Crystal	Theory	Remark	Hole barrier from the first layer into the second [eV]
Ca0.5Pb0.5TiO3/BiAlO3 on LSAT(001)	an ML model of a dielectric-dependent hybrid with spin–orbit coupling	this method failed a lab check	0.85